Machine-learning estimates, not calculations

[ML-estimated r2SCAN+rVV10] P63/mmc C(0001) on I41/amd MoB(001): work of separation = 0.41 J/m²
[ML-estimated r2SCAN+rVV10] film of D0a Cu₃Al(001) on hexagonal MoP(101̄0): work of separation = 2.34 J/m²
[ML-estimated r2SCAN+rVV10] P6/mmm LaGa2(10-11) on P6/mmm HfB2(0001): work of separation = 3.26 J/m²
[ML-estimated r2SCAN+rVV10] film of fcc Cu(110) on delafossite PtCoO₂(0001): work of separation = 4.86 J/m²
[ML-estimated r2SCAN+rVV10] I41/amd ZrSiO4(110) on Fm-3m CrN(100): work of separation = 1.26 J/m²
[ML-estimated r2SCAN+rVV10] film of orthorhombic SiS₂(100) on trigonal Pr₂O₂S(0001): work of separation = 0.22 J/m²
[ML-estimated r2SCAN+rVV10] film of hexagonal WSe₂(0001) on L-Mg₂NF(001): work of separation = 0.47 J/m²
[ML-estimated r2SCAN+rVV10] film of tetragonal Mo₂B(211) on cubic Fe(110): work of separation = 5.19 J/m²
[ML-estimated r2SCAN+rVV10] film of orthorhombic Nb₂C(100) on orthorhombic CaH₂(001) (remark: this method failed a lab check: work of separation): work of separation = 1.8 J/m²
[ML-estimated r2SCAN+rVV10] film of orthorhombic BiTi₈O₇(010) on tetragonal LaOF(100) (remark: this method failed a lab check: work of separation): work of separation = 1.07 J/m²
[ML-estimated r2SCAN+rVV10] film of tetragonal PaAs₂(001) on tetragonal GeO₂(100) (remark: this method failed a lab check: work of separation): work of separation = 1.35 J/m²
[ML-estimated r2SCAN+rVV10] I4/mmm WSi2(001) on Fm-3m TiN(100): work of separation = 1.73 J/m²
[ML-estimated r2SCAN+rVV10] Pnma Ni2Ge(001) on Cmcm Pd3S(001): work of separation = 2.91 J/m²
[ML-estimated r2SCAN+rVV10] P6/mmm YB2(11-20) on Cmcm Y3Ge4(001): work of separation = 2.2 J/m²
[ML-estimated r2SCAN+rVV10] film of monoclinic Nb₆C₅(110) on rhombohedral NaN₃(011̄2) (remark: this method failed a lab check: work of separation): work of separation = 1.13 J/m²
[ML-estimated r2SCAN+rVV10] film of face-centered cubic Ag(111) on hexagonal Mn₅Ge₃(101̄0): work of separation = 1.91 J/m²